Surrogate-model predictions

| Compound | Theory | Remark | Work of separation per unit area [J/m^2] |
|---|---|---|---|
| hexagonal ScTe (10-13)/trigonal La$_2$O$_2$S (0001) | ML-predicted r²SCAN+rVV10 | this method failed a lab check: work of separation | 1.38 |
| monoclinic NbAs$_2$ (20-1)/trigonal CaZn$_2$P$_2$ (0001) | ML-predicted r²SCAN+rVV10 | this method failed a lab check: work of separation | 0.96 |
| hexagonal NbN (10-12)/cubic Ge (100) | ML-predicted r²SCAN+rVV10 | this method failed a lab check: work of separation | 2.68 |
| hexagonal Pt$_2$Ge (10-10)/trigonal Ti$_6$O (10-10) | ML-predicted r²SCAN+rVV10 | - | 5.17 |
| cubic Ti$_2$C (111)/hexagonal K$_3$Bi (10-10) | ML-predicted r²SCAN+rVV10 | this method failed a lab check: work of separation | 1.05 |
| cubic VFeSb (110)/rhombohedral Ba$_3$As$_2$O$_8$ (01-12) | ML-predicted r²SCAN+rVV10 | - | 1.07 |
| orthorhombic SrSnO$_3$ (010)/cubic CaS (100) | ML-predicted r²SCAN+rVV10 | - | 2.06 |
| P-3m1 BaMg2Bi2(0001) on P4mm BaTiO3(100) | ML-predicted r²SCAN+rVV10 | - | 1.35 |